These calculated values have been blurred a little, so none is exact.

We consider a Zn–vacancy defect pair (Zn_{Ga}–V_{Ga}) in zinc blende gallium antimonide (F-43m), for which the approximate hybrid DFT (HSE06) binding energy of the complex ((Zn_{Ga}–V_{Ga})⁻³ from Zn_{Ga}⁻¹ + V_{Ga}⁻², energy cost of separating the pair) is about -0.62 eV.
Question: For a C–S defect pair (C_{O}–S_{O}) in monoclinic hafnium oxide (P21/c) (remark: a level of C_O–S_O may be missing), what is the binding energy of the complex ((C_{O}–S_{O})⁺¹ from C_{O}⁺¹ + S_{O}⁰, energy cost of separating the pair) in approximate DFT (r2SCAN)? Answer: about 2.13 eV.
The table lists the approximate hybrid DFT (HSE06) binding energy of the complex ((Al_{Hf}–Sr_{Hf})⁻³ from Al_{Hf}⁻¹ + Sr_{Hf}⁻², energy cost of separating the pair) for an Al–Sr defect pair (Al_{Hf}–Sr_{Hf}) in hafnium oxide (HfO2) (Pca21) as 0.18 eV.
With exchange and correlation described by approximate hybrid DFT (HSE06), the binding energy of the complex (n-type limit, EF = Ec, energy cost of separating the pair) for a S–O defect pair (S_{C}–O_{i}) in 4H-silicon carbide (P63mc) is 1.23 eV.
Result for a F–H defect pair (F_{O}–H_{i}) in zircon (ZrSiO4) (remark: the host may rearrange around F_O(-1)), approximate hybrid DFT (HSE06) level, binding energy of the complex ((F_{O}–H_{i})⁻² from F_{O}⁻¹ + H_{i}⁻¹, energy cost of separating the pair): about 0.06 eV.
Within the approximate hybrid DFT (HSE06) approximation, the binding energy of the complex (n-type limit, EF = Ec, energy cost of separating the pair) for an Al–As defect pair (Al_{Si}–As_{Si}) in 4H-silicon carbide (P63mc) takes the value 0.1 eV.
The approximate hybrid DFT (HSE06) functional places the binding energy of the complex (n-type limit, EF = Ec, energy cost of separating the pair) for a Hf–O defect pair (Hf_{La}–O_{i}) in hexagonal lanthanum oxide (P-3m1) (remark: the host may rearrange around Hf_La–O_i(-3)) at 0.72 eV.
The approximate hybrid DFT (HSE06) value of the binding energy of the complex (n-type limit, EF = Ec, energy cost of separating the pair) for a vacancy–H defect pair (V_{Ga}–H_{i}) in β-gallium oxide (C2/m) (remark: v_Ga–H_i can rearrange into a lower defect; v_Ga can rearrange into a lower defect) is 1.9 eV.
